Learned estimates of DFT results for possibly hypothetical materials (not calculations):

Formula & Method & Remark & Result \\
\hline
In0.75Ga0.25P/In0.125Al0.1875Ga0.6875As on In0.8125Al0.1875P(001) & ML-HSE06 + SOC & this method failed a lab check & hole barrier from In0.75Ga0.25P into In0.125Al0.1875Ga0.6875As -0.39 eV \\
InAs1−xSbx (x = 0.125)/AlxGa1−xSb (x = 0.0625) heterostructure, pseudomorphic on InP(001) & ML-HSE06 + SOC & this method failed a lab check & hole barrier from InAs0.875Sb0.125 into Al0.0625Ga0.9375Sb -0.48 eV \\
InxGa1−xN (x = 0.25)/AlxGa1−xN (x = 0.4375) heterostructure, pseudomorphic on GaN(0001) & ML-HSE06 + SOC & this method failed a lab check & hole barrier from In0.25Ga0.75N into Al0.4375Ga0.5625N 0.58 eV \\
ZnxCd1−xSe (x = 0.1875)/InxAl1−xSb (x = 0.4375) heterostructure, pseudomorphic on InP(001) & ML-HSE06 + SOC & this method failed a lab check & hole barrier from Zn0.1875Cd0.8125Se into In0.4375Al0.5625Sb -1.57 eV \\
In0.1875Al0.125Ga0.6875As/ZnxCd1−xSe (x = 0.875) heterostructure, pseudomorphic on ZnSe(001) & ML-HSE06 + SOC & this method failed a lab check & hole barrier from In0.1875Al0.125Ga0.6875As into Zn0.875Cd0.125Se 0.88 eV \\
Zn0.125Cd0.875S0.1875Se0.5Te0.3125/InAs1−xPx (x = 0.4375) heterostructure, pseudomorphic on GaAs(001) & ML-HSE06 + SOC & this method failed a lab check & hole barrier from Zn0.125Cd0.875S0.1875Se0.5Te0.3125 into InAs0.5625P0.4375 -0.22 eV \\
HgxCd1−xS (x = 0.0625)/GaAs1−xSbx (x = 0.5) heterostructure, pseudomorphic on InP(110) & ML-HSE06 + SOC & this method failed a lab check & hole barrier from Hg0.0625Cd0.9375S into GaAs0.5Sb0.5 -1.72 eV \\
Si1−xGex (x = 0.90625)/AlxGa1−xAs (x = 0.75) heterostructure, pseudomorphic on GaAs(110) & ML-HSE06 + SOC & this method failed a lab check & hole barrier from Si0.09375Ge0.90625 into Al0.75Ga0.25As 1.04 eV \\
Hg0.25Mg0.75S0.375Se0.3125Te0.3125/In0.625Al0.375As0.8125Sb0.1875 heterostructure, pseudomorphic on GaSb(001) & ML-HSE06 + SOC & this method failed a lab check & hole barrier from Hg0.25Mg0.75S0.375Se0.3125Te0.3125 into In0.625Al0.375As0.8125Sb0.1875 -0.89 eV \\
InxGa1−xP (x = 0.5)/In0.125Al0.6875Ga0.1875P heterostructure, pseudomorphic on AlP0.875Sb0.125(001) & ML-HSE06 + SOC & this method failed a lab check & hole barrier from In0.5Ga0.5P into In0.125Al0.6875Ga0.1875P 0.45 eV \\
In0.625Ga0.375As/In0.9375Ga0.0625P0.9375Sb0.0625 on InP(110) & ML-HSE06 + SOC & this method failed a lab check & hole barrier from In0.625Ga0.375As into In0.9375Ga0.0625P0.9375Sb0.0625 0.31 eV \\
Si0.78125Ge0.125Sn0.09375/Si0.59375Ge0.28125Sn0.125 heterostructure, pseudomorphic on Si0.5Ge0.5(001) & ML-HSE06 + SOC & this method failed a lab check & hole barrier from Si0.78125Ge0.125Sn0.09375 into Si0.59375Ge0.28125Sn0.125 -0.22 eV \\
Hg0.5625Cd0.3125Mg0.125Te/MgTe on Hg0.625Zn0.375Te(001) & ML-HSE06 + SOC & this method failed a lab check & hole barrier from Hg0.5625Cd0.3125Mg0.125Te into MgTe 0.96 eV \\
GaP0.125Sb0.875/GaSb on GaSb(001) & ML-HSE06 + SOC & this method failed a lab check & hole barrier from GaP0.125Sb0.875 into GaSb -0.02 eV \\
In0.3125Ga0.6875As0.4375Sb0.5625/In0.5Al0.5As0.5P0.5 heterostructure, pseudomorphic on In0.375Ga0.625As(001) & ML-HSE06 + SOC & this method failed a lab check & hole barrier from In0.3125Ga0.6875As0.4375Sb0.5625 into In0.5Al0.5As0.5P0.5 1.12 eV \\
HgxZn1−xTe (x = 0.6875)/Hg0.5Mg0.5Se0.4375Te0.5625 heterostructure, pseudomorphic on CdTe(110) & ML-HSE06 + SOC & this method failed a lab check & hole barrier from Hg0.6875Zn0.3125Te into Hg0.5Mg0.5Se0.4375Te0.5625 0.54 eV \\
AlAs1−xSbx (x = 0.75)/InxAl1−xAs (x = 0.5) heterostructure, pseudomorphic on In0.75Al0.25As(001) & ML-HSE06 + SOC & this method failed a lab check & hole barrier from AlAs0.25Sb0.75 into In0.5Al0.5As 0.37 eV \\
GaN/In0.375Al0.5Ga0.125N heterostructure, pseudomorphic on Al0.5625Ga0.4375N(0001) & ML-HSE06 + SOC & this method failed a lab check & hole barrier from GaN into In0.375Al0.5Ga0.125N -0.17 eV \\
Si/Ge1−xSnx (x = 0.03125) heterostructure, pseudomorphic on Si0.0625Ge0.9375(001) & ML-HSE06 + SOC & this method failed a lab check & hole barrier from Si into Ge0.96875Sn0.03125 -0.63 eV \\
GaAs1−xSbx (x = 0.125)/In0.4375Al0.4375Ga0.125As heterostructure, pseudomorphic on In0.375Ga0.625As(001) & ML-HSE06 + SOC & this method failed a lab check & hole barrier from GaAs0.875Sb0.125 into In0.4375Al0.4375Ga0.125As 0.43 eV \\
AlAs1−xSbx (x = 0.4375)/Zn0.125Cd0.25Mg0.625Se heterostructure, pseudomorphic on Zn0.625Cd0.375Se(001) & ML-HSE06 + SOC & this method failed a lab check & hole barrier from AlAs0.5625Sb0.4375 into Zn0.125Cd0.25Mg0.625Se 1.56 eV \\
AlxGa1−xP (x = 0.8125)/Al0.5Ga0.5As0.5P0.4375Sb0.0625 heterostructure, pseudomorphic on Si0.75Ge0.25(001) & ML-HSE06 + SOC & this method failed a lab check & hole barrier from Al0.8125Ga0.1875P into Al0.5Ga0.5As0.5P0.4375Sb0.0625 -0.70 eV \\
InxGa1−xAs (x = 0.9375)/CdS1−xTex (x = 0.1875) heterostructure, pseudomorphic on InP(110) & ML-HSE06 + SOC & this method failed a lab check & hole barrier from In0.9375Ga0.0625As into CdS0.8125Te0.1875 0.95 eV \\
InxGa1−xAs (x = 0.1875)/AlxGa1−xAs (x = 0.625) heterostructure, pseudomorphic on GaAs(001) & ML-HSE06 + SOC & this method failed a lab check & hole barrier from In0.1875Ga0.8125As into Al0.625Ga0.375As 0.44 eV \\
In0.6875Al0.25Ga0.0625P/InxAl1−xAs (x = 0.3125) heterostructure, pseudomorphic on GaAs(001) & ML-HSE06 + SOC & this method failed a lab check & hole barrier from In0.6875Al0.25Ga0.0625P into In0.3125Al0.6875As -0.32 eV \\
GaSb/In0.6875Ga0.3125As0.4375Sb0.5625 heterostructure, pseudomorphic on InAs(001) & ML-HSE06 + SOC & this method failed a lab check & hole barrier from GaSb into In0.6875Ga0.3125As0.4375Sb0.5625 0.12 eV \\
In0.5625Ga0.4375P0.25Sb0.75/Al0.25Ga0.75As0.3125Sb0.6875 heterostructure, pseudomorphic on GaAs0.25Sb0.75(001) & ML-HSE06 + SOC & this method failed a lab check & hole barrier from In0.5625Ga0.4375P0.25Sb0.75 into Al0.25Ga0.75As0.3125Sb0.6875 0.25 eV \\
InxAl1−xP (x = 0.75)/In0.125Al0.625Ga0.25As0.5Sb0.5 heterostructure, pseudomorphic on GaAs(001) & ML-HSE06 + SOC & this method failed a lab check & hole barrier from In0.75Al0.25P into In0.125Al0.625Ga0.25As0.5Sb0.5 -0.94 eV \\
In0.75Al0.25As0.75Sb0.25/In0.3125Al0.6875As0.5Sb0.5 heterostructure, pseudomorphic on GaSb(001) & ML-HSE06 + SOC & this method failed a lab check & hole barrier from In0.75Al0.25As0.75Sb0.25 into In0.3125Al0.6875As0.5Sb0.5 0.02 eV \\
In0.25Al0.75As0.6875Sb0.3125/In0.625Al0.375As0.8125P0.1875 heterostructure, pseudomorphic on GaAs0.8125P0.1875(001) & ML-HSE06 + SOC & this method failed a lab check & hole barrier from In0.25Al0.75As0.6875Sb0.3125 into In0.625Al0.375As0.8125P0.1875 0.35 eV \\
AlAs0.875P0.125/GaAs0.9375P0.0625 on GaAs(110) & ML-HSE06 + SOC & this method failed a lab check & hole barrier from AlAs0.875P0.125 into GaAs0.9375P0.0625 -0.61 eV \\
In0.25Ga0.75As0.8125P0.1875/In0.0625Al0.4375Ga0.5P0.75Sb0.25 heterostructure, pseudomorphic on In0.75Ga0.25P(001) & ML-HSE06 + SOC & this method failed a lab check & hole barrier from In0.25Ga0.75As0.8125P0.1875 into In0.0625Al0.4375Ga0.5P0.75Sb0.25 0.04 eV \\